Sn4Gd3NdO14 in R-3m
functional: ML-r2SCAN, with HSE06's ε∞
εs: 18.7

Cd7Zn7Si3S18 in Pna2_1
functional: ML-r2SCAN and r2SCAN+rVV10
εs: 9.3

Sn8PtSrBa6O24 in Amm2
functional: ML-r2SCAN meta-GGA
εs: 19.5

BeLi2GeSe4 in I-4
functional: ML-r2SCAN meta-GGA
εs: 8.0

Bi2NbHo3SO9 in P6_3/mmc
functional: ML-r2SCAN meta-GGA
εs: 30.8

Cd2Li2S3 in R-3m
functional: ML-r2SCAN and r2SCAN+rVV10
εs: 19.1

GaLiK2As2 in Cm
functional: ML-r2SCAN and r2SCAN+rVV10
εs: 11.9

Sn3Sc4O12 in P1
functional: ML-r2SCAN meta-GGA
εs: 19.1

C10H11NO4 in P-1
functional: ML-r2SCAN0
εs: 3.96

MgSrGeS4 in Fdd2
functional: ML-r2SCAN+rVV10
εs: 9.1

La2CaS2F4 in P2_1/c
functional: ML-r2SCAN meta-GGA
εs: 15.3

Ca3SeO6 in R-3
functional: ML-r2SCAN meta-GGA
εs: 9.6

Cu3KSe2 in C2/m
functional: ML-r2SCANh
εs: 13.1

Ca2KAtO6 in R3
functional: ML-r2SCAN meta-GGA
εs: 9.7

ThHgBa2S5 in Cmc2_1
functional: ML-r2SCAN and r2SCAN+rVV10
εs: 16.5

CaBF4 in Pnma
functional: ML-r2SCAN meta-GGA
εs: 6.35

C4H4N4O8 in P-1
functional: ML-r2SCAN and r2SCAN+rVV10
εs: 3.70

NpScCo2O6 in P1
functional: ML-r2SCAN meta-GGA
εs: 18.9

CrAsS3 in Pnma
functional: ML-r2SCANh
εs: 17.3

La2Co2Re2H2WO15 in P-1
functional: ML-r2SCAN+rVV10 and HSE06
εs: 14.3

Lu(SeO3)Cl in Pnma
functional: ML-r2SCAN meta-GGA
εs: 8.2

Sr2OSe in P2_1/c
functional: ML-r2SCAN and PBEsol+U
εs: 12.3

CuYS2 in Pmn2_1
functional: ML-r2SCAN and r2SCAN+rVV10
εs: 14.7

Zn4Li2O5 in Pnnm
functional: ML-r2SCAN and HSE06
εs: 9.3

ErBaO2I in Pnma
functional: ML-HSE06+D3
εs: 13.6

LiBa4MnWTeO12 in P-3m1
functional: ML-r2SCAN+U and HSE06
εs: 25.0

CoLaSrSe2S in Cmcm
functional: ML-r2SCAN and r2SCAN+rVV10
εs: 16.5

CsScSe2O6 in Pnma
functional: ML-r2SCAN meta-GGA
εs: 9.0

Zn3(BO3)2 in P-1
functional: ML-r2SCAN meta-GGA
εs: 6.9

Sr2HfPdSi2O10 in Pna21
functional: ML-HSE06 hybrid DFT
εs: 12.3

GePb3Se4 in Cmc2_1
functional: ML-r2SCAN and r2SCAN+rVV10
εs: 43.2

La2BaO4 in P-31m
functional: ML-r2SCANh
εs: 25.4